Machine-learning estimates, not calculations

Within estimated hybrid DFT (HSE06), the K_i–Si_Al complex in sapphire (Al2O3) is found to have a binding energy (positive if they attract) (Si_Al(+1) + K_i(+1) → Si_Al–K_i(+2)) of -0.29 eV. The C_i–La_Al complex in wurtzite AlN was studied in ML-predicted hybrid DFT (HSE06), where its binding energy (positive if they attract) (La_Al(0) + C_i(+2) → La_Al–C_i(+2)) equals 0.77 eV. As on Hf's site next to a vacancy of Hf in HfO2 (Pca21) was studied in surrogate hybrid DFT (HSE06), where its binding energy (positive if they attract) (As_Hf(-1) + v_Hf(-4) → As_Hf–v_Hf(-5)) equals -0.02 eV. Within ML-hybrid DFT (HSE06), the Pd_Si–Cl_C complex in 4H-SiC is found to have a binding energy (positive if they attract) (Cl_C(+3) + Pd_Si(-1) → Cl_C–Pd_Si(+2)) of 2.39 eV.